Machine-learning estimates, not calculations

Q: What does estimated r²SCAN+rVV10 give for cubic ZnFe2O4(100) on cubic BaSnO3(100)?
A: The work of separation (WoS) is 2 J/m².